In(101)/NbAs2(20-1) interface by ML-r2SCAN+rVV10 (remark: this method failed a lab check) => work of separation 1.41 J/m²
Pm-3m TlCl(110) on F-43m DyNiSb(100) by ML-r2SCAN+rVV10 (remark: this method failed a lab check) => work of separation 1.08 J/m²